Output of a DFT surrogate (not calculations):

ML-r2SCAN meta-GGA run on CaCo4AlSi2 (R-3m) finished: ħω_p = 3.97 eV
ML-r2SCAN meta-GGA run on Ir (Fm-3m), dilute-limit Ag incorporation finished: ΔH_sol (elemental solute reference) = 1.61 eV
ML-r2SCAN meta-GGA run on a-GeSiZrOx (Ge:Si:Zr = 50:25:25) (remark: a learned potential made the glass) finished: static dielectric constant = 7.8
ML-r2SCAN meta-GGA run on film of crystalline V3W on a-Al2O3 (remark: a learned potential made the glass; this method failed a lab check) finished: effective metal work function = 4.06 eV
ML-r2SCAN+rVV10 run on Mg2SrCaSb2O (Immm) (remark: without LO-TO splitting) finished: top zone-centre optical mode = 426 cm^-1
ML-PBEsol + SOC run on LaPd2In (Pmma) finished: bulk resistivity at room temperature = 32.5 micro-ohm cm
ML-r2SCAN meta-GGA run on Zr2Ga (P6_3/mmc), (11-24) surface finished: E_surf = 1.80 J/m2
ML-r2SCAN+D4 run on CuCr4VS8 (P-1) finished: lattice contribution to the thermal conductivity at 300 K (directional average, single isotope per element, r2SCAN + BTE) = 6.5 W/(m K)
ML-r2SCAN meta-GGA run on Sc3CO2 (C2/c) finished: bulk resistivity at room temperature = 12.9 micro-ohm cm
ML-r2SCAN meta-GGA run on DyH2I (C2/m) finished: static dielectric constant = 10.6
ML-HSE06 + SOC run on Si0.71875Ge0.25Sn0.03125/Si0.3125Ge0.6875 on Si0.5Ge0.5(001) (remark: this method failed a lab check) finished: conduction-band edge of Si0.3125Ge0.6875 above that of Si0.71875Ge0.25Sn0.03125 = 0.28 eV
ML-r2SCAN+rVV10 with HSE06 band edges run on hexagonal magnesium(0001)/cubic sodium bromide (100) contact (remark: this method failed a lab check) finished: electron injection barrier = 1.86 eV
ML-r2SCAN meta-GGA run on Ca5Ti2Tc2O13 (Cmcm), (010) surface finished: E_vac − E_VBM = 3.41 eV
ML-r2SCAN meta-GGA run on HfV(PO4)3 (R3c) (remark: without LO-TO splitting) finished: top zone-centre optical mode = 1265 cm^-1
ML-r2SCAN meta-GGA run on Y2Ni3Ge (P6_3/mmc), (0001) surface finished: workfunction = 2.75 eV
ML-r2SCAN meta-GGA run on Pd2AuSn4 (R-3m) finished: bulk resistivity at room temperature = 13.0 micro-ohm cm
ML-r2SCAN meta-GGA run on Rh2Si deposited on SiGe(100) finished: interfacial energy = 0.50 J/m2
ML-r2SCAN+rVV10 run on C6H8Br2Cl4N4Pd (C2/c) finished: effective mass of a hole (m*_h) = 7.0 m_0
ML-r2SCAN+rVV10 with HSE06 band edges run on CdAs2 (I4_122), Si on the As site (Si_As) (remark: further charges may be stable) finished: ε(0/1-) − E_v = 0.11 eV
ML-HSE06 hybrid DFT run on CdTiO3 (R-3) finished: estimated bandgap energy = 4.70 eV
ML-r2SCAN meta-GGA run on Y5Se8 (F-43m) finished: bulk modulus K = 45.8 GPa
ML-HSE06 on a learned potential's paths run on Cs2AgTaS4 (Fddd), Ag_i migration, ion charge: 1, path: the easiest finished: migration barrier = 0.27 eV
ML-r2SCAN+rVV10 run on Zn2PN3 (Cmc2_1), (010) surface finished: E_vac − E_VBM = 5.66 eV
ML-r2SCAN+rVV10 run on CdBe4Te5 (P-4m2), (001) surface, from the bulk band edges finished: E_vac − E_VBM = 4.03 eV